Surrogate-model predictions

[estimated r2SCAN+rVV10] rhombohedral LaAlO3(01-12) covered by Ni3Sn4(100) (remark: this method failed a lab check: work of separation): W_sep = 1.7 J m-2
[estimated r2SCAN+rVV10] Fm-3m CaS(100) on I-42m Cu2HgGeS4(110): W_sep = 0.6 J m-2
[estimated r2SCAN+rVV10] Nb3Si2(100) covered by Rh(111): W_sep = 4.9 J m-2
[estimated r2SCAN+rVV10] AlSb(111)A covered by Cu(111) (remark: this method failed a lab check: work of separation): W_sep = 1.8 J m-2
[estimated r2SCAN+rVV10] BeO2H2(001) covered by MgB4(101): W_sep = 1.3 J m-2
[estimated r2SCAN+rVV10] P-6m2 MoP(0001) on Fm-3m CaS(100) (remark: this method failed a lab check: work of separation): W_sep = 1.5 J m-2
[estimated r2SCAN+rVV10] Pm-3m LaB6(111) on I4/mmm TaNi2(110): W_sep = 3 J m-2
[estimated r2SCAN+rVV10] GaSb(111)A covered by Ni2Si(101) (remark: this method failed a lab check: work of separation): W_sep = 1.9 J m-2
[estimated r2SCAN+rVV10] CsBr(110) covered by CuInSe2(110): W_sep = 0.4 J m-2
[estimated r2SCAN+rVV10] Ag(100) covered by Li(111): W_sep = 1.9 J m-2
[estimated r2SCAN+rVV10] V3B4(001) covered by Hf2Ge(101): W_sep = 4.2 J m-2
[estimated r2SCAN+rVV10] SrMg2As2(0001) covered by TiC(100) (remark: this method failed a lab check: work of separation): W_sep = 1 J m-2